Surrogate-model predictions

cubic PrN(100) covered by η′-Cu6Sn5(001); ML-estimated r2SCAN+rVV10 (remark: this method failed a lab check: work of separation); work of interfacial separation: 1.38 J/m²
rhombohedral Ba3As2O8(0001) covered by delafossite PtCoO2(0001); ML-estimated r2SCAN+rVV10 (remark: this method failed a lab check: work of separation); work of interfacial separation: 1.3 J/m²
hexagonal CuAlO2(11-20) covered by tetragonal TaO2(100); ML-estimated r2SCAN+rVV10 (remark: this method failed a lab check: work of separation); work of interfacial separation: 1.49 J/m²
hexagonal Ti(0001) covered by tetragonal Mn2Au(001); ML-estimated r2SCAN+rVV10; work of interfacial separation: 3.93 J/m²
cubic TiC(100) covered by tetragonal Ti5Si4(001); ML-estimated r2SCAN+rVV10; work of interfacial separation: 3.03 J/m²
TaN(10-10) [P-62m] covered by tetragonal TiGa3(101); ML-estimated r2SCAN+rVV10; work of interfacial separation: 3.48 J/m²
tetragonal AuI(001) covered by cubic K2O(110); ML-estimated r2SCAN+rVV10; work of interfacial separation: 0.49 J/m²
tetragonal BaCu2O2(001) covered by tetragonal PbTiO3(100); ML-estimated r2SCAN+rVV10; work of interfacial separation: 2.54 J/m²
orthorhombic W2C(010) covered by tetragonal Nb5Se4(110); ML-estimated r2SCAN+rVV10; work of interfacial separation: 2.85 J/m²
cubic Li2AgSb(110) covered by hexagonal Zn(0001); ML-estimated r2SCAN+rVV10 (remark: this method failed a lab check: work of separation); work of interfacial separation: 0.97 J/m²
P6222 NbGe2(0001) on P-3m1 CaMg2As2(0001); ML-estimated r2SCAN+rVV10 (remark: this method failed a lab check: work of separation); work of interfacial separation: 1.22 J/m²
orthorhombic FeP2(101) covered by PbFCl-type LaSF(101); ML-estimated r2SCAN+rVV10; work of interfacial separation: 1.09 J/m²
rhombohedral Ni3Se2(01-12) covered by cubic ScAl3(100); ML-estimated r2SCAN+rVV10; work of interfacial separation: 1.93 J/m²
tetragonal ZrO2(100) covered by rock-salt KI(110); ML-estimated r2SCAN+rVV10; work of interfacial separation: 0.46 J/m²
tetragonal Mo2B(001) covered by hexagonal Ti2GaC(0001); ML-estimated r2SCAN+rVV10; work of interfacial separation: 4.9 J/m²
B-terminated aluminium diboride-type MgB2(0001)/Pt(001) interface; ML-estimated r2SCAN+rVV10 (remark: this method has passed no lab check, and failed one on pairs that react); work of separation (WoS): 4.9 J/m²